Surrogate-model predictions

FePt (101) [P4/mmm]/BaSnO3 (110) [Pm-3m] interface by ML-predicted r2SCAN+rVV10 (remark: this method failed a lab check: work of separation) → work of separation per unit area 1.72 J/m2
YGe3 (010) [Cmcm]/Ru5Si3 (010) [Pbam] interface by ML-predicted r2SCAN+rVV10 → work of separation per unit area 3.73 J/m2
I4/m Ti5Se4(100) on P-3m1 MgCl2(0001) by ML-predicted r2SCAN+rVV10 (remark: this method failed a lab check: work of separation) → work of separation per unit area 0.15 J/m2
Cu6Sn5 (110) [C2/c]/Zr (10-11) [P6_3/mmc] interface by ML-predicted r2SCAN+rVV10 → work of separation per unit area 3.13 J/m2
Fm-3m YSb(100) on R-3m MgCN2(01-12) by ML-predicted r2SCAN+rVV10 (remark: this method failed a lab check: work of separation) → work of separation per unit area 0.45 J/m2
NiAl (110) [Pm-3m]/SrZn2As2 (10-11) [P-3m1] interface by ML-predicted r2SCAN+rVV10 (remark: this method failed a lab check: work of separation) → work of separation per unit area 1.06 J/m2
Ag (100) [Fm-3m]/Nb6C5 (11-1) [C2/m] interface by ML-predicted r2SCAN+rVV10 → work of separation per unit area 2.37 J/m2
Pd (111) [Fm-3m]/K2PtCl4 (001) [P4/mmm] interface by ML-predicted r2SCAN+rVV10 (remark: this method failed a lab check: work of separation) → work of separation per unit area 0.28 J/m2
P4/nmm TaMoN(001) on Fm-3m PbS(100) by ML-predicted r2SCAN+rVV10 (remark: this method failed a lab check: work of separation) → work of separation per unit area 1.41 J/m2
ZnS (0001)A [P6_3mc] [4H polytype]/SnSe2 (0001) [P-3m1] interface by ML-predicted r2SCAN+rVV10 → work of separation per unit area 0.23 J/m2
P-6m2 TaN(10-10) on P63/mmc InSe(0001) by ML-predicted r2SCAN+rVV10 (remark: this method failed a lab check: work of separation) → work of separation per unit area 0.3 J/m2
Nb3Sn (111) [Pm-3n]/IrSi (010) [Pnma] interface by ML-predicted r2SCAN+rVV10 → work of separation per unit area 3.94 J/m2
IrGe (011) [Pnma]/HoMg (100) [Pm-3m] interface by ML-predicted r2SCAN+rVV10 → work of separation per unit area 3.58 J/m2
P42/mnm MoO2(001) on Pm-3m SrHg(100) by ML-predicted r2SCAN+rVV10 → work of separation per unit area 2.04 J/m2
LaCd (110) [Pm-3m]/SrIn2O4 (100) [Pnma] interface by ML-predicted r2SCAN+rVV10 (remark: this method failed a lab check: work of separation) → work of separation per unit area 3.09 J/m2
Fm-3m Pd(110) on P21/c MoO2(100) by ML-predicted r2SCAN+rVV10 → work of separation per unit area 1.88 J/m2
Zn (0001)/SiC (110) (zinc blende structure) by ML-predicted r2SCAN+rVV10 (remark: this method failed its lab check) → interface separation energy 1.94 J/m2
Nd (0001) [P6_3/mmc]/YPt2 (111) [Fd-3m] interface by ML-predicted r2SCAN+rVV10 → work of separation per unit area 3.14 J/m2
Hf (0001) [P6_3/mmc]/RuAl2 (001) [Fddd] interface by ML-predicted r2SCAN+rVV10 (remark: this method failed a lab check: work of separation) → work of separation per unit area 3.92 J/m2
TaB2 (10-11) [P6/mmm]/YAg (111) [Pm-3m] interface by ML-predicted r2SCAN+rVV10 → work of separation per unit area 2.57 J/m2
FeNi3 (110) [Pm-3m]/GeO2 (110) [P4_2/mnm] interface by ML-predicted r2SCAN+rVV10 (remark: this method failed a lab check: work of separation) → work of separation per unit area 1.53 J/m2
TmAu (100) [Pm-3m]/SrSn (010) [Cmcm] interface by ML-predicted r2SCAN+rVV10 → work of separation per unit area 1.51 J/m2
Pnma SrCO3(001) on I41/amd TiO2(101) by ML-predicted r2SCAN+rVV10 → work of separation per unit area 0.76 J/m2
Nb2Se (100) [C2/m]/ScAl3 (110) [Pm-3m] interface by ML-predicted r2SCAN+rVV10 → work of separation per unit area 1.79 J/m2
Sn (100) [I4_1/amd]/HfSiO4 (100) [I4_1/amd] interface by ML-predicted r2SCAN+rVV10 (remark: this method failed a lab check: work of separation) → work of separation per unit area 0.64 J/m2
BaNb7O9 (001) [P4/mmm]/Ir3Ge7 (110) [Im-3m] interface by ML-predicted r2SCAN+rVV10 → work of separation per unit area 1.1 J/m2
Ti (0001) [P6_3/mmc]/HfO2 (210) [Pca2_1] interface by ML-predicted r2SCAN+rVV10 (remark: this method failed a lab check: work of separation) → work of separation per unit area 2.53 J/m2
TiSi2 (021) [Cmcm]/VRh3 (110) [Pm-3m] interface by ML-predicted r2SCAN+rVV10 → work of separation per unit area 4.97 J/m2
I41/amd WB(001) on I4/mcm Zr2Si(001) by ML-predicted r2SCAN+rVV10 → work of separation per unit area 4.44 J/m2
Ti2C (100) [Fd-3m]/Na3As (0001) [P6_3/mmc] interface by ML-predicted r2SCAN+rVV10 (remark: this method failed a lab check: work of separation) → work of separation per unit area 1.2 J/m2
ZrMo2 (111) [Fd-3m]/NdHg (111) [Pm-3m] interface by ML-predicted r2SCAN+rVV10 → work of separation per unit area 3.76 J/m2
Pt3Ge (101) [I4/mcm]/TbMg (110) [Pm-3m] interface by ML-predicted r2SCAN+rVV10 → work of separation per unit area 3.63 J/m2